Crystal & Theory & Remark & Density [g/cm³] \\
\hline
amorphous Si87Al13 oxynitride with 35% N & ML-r²SCAN+rVV10 & a learned potential made the glass & 2.66 \\
amorphous Zn65In25Ge10 oxide & ML-r²SCAN+rVV10 & a learned potential made the glass & 5.85 \\
amorphous S41In30Ti29 oxide & ML-r²SCAN+rVV10 & a learned potential made the glass & 4.08 \\
amorphous Zr21.8Si13.9O50.2N14.1 & ML-r²SCAN+rVV10 & a learned potential made the glass & 4.44 \\
magnesium-zirconium glass (58 at.% Mg and 42 at.% Zr) & ML-DFT (r2SCAN) & a learned potential made the glass & 3.74 \\
amorphous Zr36.7O43N20.3 & ML-r²SCAN+rVV10 & a learned potential made the glass & 5.58 \\
nickel-calcium-boron glass (59 at.% Ni, 13 at.% Ca and 28 at.% B) & ML-DFT (r2SCAN) & a learned potential made the glass & 6.25 \\
amorphous indium-germanium-silicon (59 at.% In, 26 at.% Ge and 15 at.% Si) & ML-r²SCAN+rVV10 & a learned potential made the glass & 6.17 \\
amorphous W67Ti21Ta12 oxide & ML-r²SCAN+rVV10 & a learned potential made the glass & 5.37 \\
amorphous Co79B14Cr7 & ML-DFT (r2SCAN) & a learned potential made the glass & 8.36 \\
amorphous Al69W20Si11 oxide & ML-r²SCAN+rVV10 & a learned potential made the glass & 4.07 \\
iron-cobalt-boron glass (74 at.% Fe, 15 at.% Co and 11 at.% B) & ML-DFT (r2SCAN) & a learned potential made the glass & 7.66 \\
amorphous Si33.2La5.9O32.3N28.6 & ML-r²SCAN+rVV10 & a learned potential made the glass & 3.44 \\
amorphous In44.3O34N21.7 & ML-r²SCAN+rVV10 & a learned potential made the glass & 6.82 \\
amorphous Te19.1Ta14.4O50.5N15.9 & ML-r²SCAN+rVV10 & a learned potential made the glass & 6.62 \\
amorphous Si29.9Y8.4O40.1N21.6 & ML-r²SCAN+rVV10 & a learned potential made the glass & 3.30 \\
amorphous Al28.7Si14.1O29.2N28 & ML-r²SCAN+rVV10 & a learned potential made the glass & 3.03 \\
amorphous indium-germanium-selenium (15 at.% In, 23 at.% Ge and 62 at.% Se) & ML-r²SCAN+rVV10 & a learned potential made the glass & 4.77 \\
amorphous Te-P-Al-O (cation ratio Te:P:Al = 60:31:9) & ML-r²SCAN+rVV10 & a learned potential made the glass & 4.60 \\
amorphous Ta81Sr19 oxide & ML-r²SCAN+rVV10 & a learned potential made the glass & 7.17 \\
amorphous Zr38Al32Hf30 oxynitride with 17% N & ML-r²SCAN+rVV10 & a learned potential made the glass & 6.31 \\
amorphous Hf71Ge29 oxide & ML-r²SCAN+rVV10 & a learned potential made the glass & 7.91 \\
amorphous Si28.8B12.4O24.1N34.7 & ML-r²SCAN+rVV10 & a learned potential made the glass & 2.55 \\
amorphous W/Ge-doped Nb2O5 (16 cation % W and 3 cation % Ge) & ML-r²SCAN+rVV10 & a learned potential made the glass & 4.20 \\
amorphous Mo35Hf34Ni24La7 oxide & ML-r²SCAN+rVV10 & a learned potential made the glass & 6.74 \\
amorphous Si42Cu30B28 oxide & ML-r²SCAN+rVV10 & a learned potential made the glass & 2.80 \\
amorphous Si56Pb44 oxide & ML-r²SCAN+rVV10 & a learned potential made the glass & 5.30 \\
amorphous La-Sc-Ta-O (cation ratio La:Sc:Ta = 56:26:18) & ML-r²SCAN+rVV10 & a learned potential made the glass & 6.26 \\
amorphous Ta-Zr-Hf-Si-O (cation ratio Ta:Zr:Hf:Si = 42:40:13:5) & ML-r²SCAN+rVV10 & a learned potential made the glass & 6.89 \\
amorphous Te49Ga29Zr22 oxide & ML-r²SCAN+rVV10 & a learned potential made the glass & 5.25 \\
amorphous B42.2Hf5.7O6.8N45.3 & ML-r²SCAN+rVV10 & a learned potential made the glass & 3.69 \\
amorphous Ti-Bi-O (cation ratio Ti:Bi = 66:34) & ML-r²SCAN+rVV10 & a learned potential made the glass & 5.94 \\